# Values estimated by a neural network for known or invented materials (not simulated directly)

* YInO₃/Sr₀.₅Ca₀.₅HfO₃ (substrate: Ba₀.₅Ca₀.₅HfO₃(001)): an ML model of a dielectric-dependent hybrid + spin-orbit coupling (remark: this method failed a lab check) CBM of the second layer relative to the first layer 1.10 eV
* Nb₂InTe₅RhS₅ (P1̄, triclinic): ML-DFT-HSE06 estimated VBM–CBM gap 0.48 eV